Machine-learning estimates, not calculations

{"formula": "zincite (ZnO)", "case": "Mo_Zn–P_O complex", "xc": "estimated HSE06", "association energy (Mo_Zn⁺¹ + P_O⁻¹ -> (Mo_Zn–P_O)⁰, isolated defects minus complex) [eV]": 1.17}
{"formula": "wurtzite AlN", "sg": "P63mc", "case": "Hf on Al's site next to Nb on Al's site", "xc": "ML-predicted HSE06", "association energy (Hf_Al⁺¹ + Nb_Al⁺² -> (Hf_Al–Nb_Al)⁺³, isolated defects minus complex) [eV]": -0.99}
{"formula": "sinoite (Si₂N₂O)", "case": "C_O–In_Si complex", "xc": "ML-estimated HSE06", "association energy (n-type limit, EF = Ec, isolated defects minus complex) [eV]": -1.39}
{"formula": "monoclinic HfO2", "sg": "P21/c", "case": "Al on Hf's site next to interstitial Fe", "xc": "estimated HSE06", "remark": "shallow levels aren't counted", "ε(+1/0) − Ev [eV]": 2.83}